Approximate values: calculated results with some random noise added.

The predicted electron barrier for orthorhombic Ni₂Si(001) on top of monoclinic Cu₂SiS₃(010) (remark: this method failed a lab check: a barrier's change between two metals on one substrate), using approximate r²SCAN+rVV10 with HSE06 band edges, is about 1.74 eV.
As for Fm-3m BaTe(100) on P4/nmm WO3(001), the conduction offset (film less substrate) with approximate r²SCAN+rVV10 with HSE06 band edges comes out at 2.74 eV.
Our approximate DFT (r2SCAN) estimate of the transition level above valence band (+1/0) for Ge on C's site next to Sn on C's site in C (Fd-3m) (remark: Ge_C–Sn_C(+1) may not be converged; Ge_C–Sn_C(0) may not be converged) is 1.02 eV.
Turning to a vacancy of Ga next to interstitial H in zinc-blende GaAs (F-43m) (remark: v_Ga–H_i can rearrange into a lower defect; v_Ga can rearrange into a lower defect), the approximate hybrid DFT (HSE06) binding energy (positive if they attract) (Fermi level at the valence band's top) amounts to 1.6 eV.
The approximate HSE06 + SOC number for the electron barrier from the first layer into the second of In0.625Ga0.375As0.25P0.75/In0.5Al0.5As on In0.5Al0.5As(110) is 0.23 eV.
This section concerns the La_Hf–La_Hf pair in HfZrO₄ (HZO) (Pc, #7, an ordered alloy) (remark: La_Hf–La_Hf(-2) can rearrange into a lower defect; La_Hf–La_Hf can rearrange into a lower defect), whose binding energy (positive if they attract) (La_Hf(-1) + La_Hf(-1) → La_Hf–La_Hf(-2)) in approximate PBE0 is -0.5 eV.
In the case of Si₀.₅Ge₀.₅ on Ge(001) with a substitutional B impurity (Ge or Si site) at the interface (1.55×10¹⁴ per cm²) (remark: the alloy is an ordered stand-in), the segregation energy (from the interior of Si0.5Ge0.5) from approximate hybrid DFT (HSE06) is about -0.15 eV.
Our approximate hybrid DFT (HSE06) estimate of the metastable transition level below conduction band (+3/+2) for the B_Si–C_O pair in alpha-quartz silicon dioxide (P3₂21, #154) (remark: B_Si–C_O(+3) may not be converged; the host may rearrange around B_Si–C_O(+3)) is about 5.20 eV.
The approximate hybrid DFT (HSE06) result for the transition level below conduction band (+3/0) of the N_O–Hᵢ pair in c-indium sesquioxide is about 1.3 eV.
Modelling substitutional N on the As site at the AlAs/GaAs(001) interface (1.56×10¹⁴ per cm²) with approximate DFT (r2SCAN), one finds that the segregation energy (from the interior of AlAs) is 0.00 eV.
The value we adopt for the approximate DFT (r2SCAN) free energy of segregation to grain boundaries of Cd in Au at 850 K is about -0.26 eV.
Note on the junction between AlAsSb (Sb content 37.5%) and AlAsSb (Sb content 68.75%) grown on AlAs₀.₄₃₇₅Sb₀.₅₆₂₅(110): electron barrier from the first layer into the second with approximate HSE06 + SOC is about 0.05 eV.
For the electron barrier from the lower sheet into the upper for 1L-Mo₀.₅W₀.₅Te₂/1L-PtSTe, the approximate r²SCAN+rVV10 with HSE06 band edges value is -0.07 eV.
For Cu hopping between interstitial positions in hexagonal lanthanum(III) oxide (2+ charge state, unpaired electrons: 1) (remark: The lowest form's or the saddle's largest moves, in the smaller cell and then in HSE06, add up to over 0.8 Å, so HSE06's value is less sure), the upper bound on the migration barrier (in all three dimensions) expected from approximate DFT (r2SCAN) is about 1.10 eV.
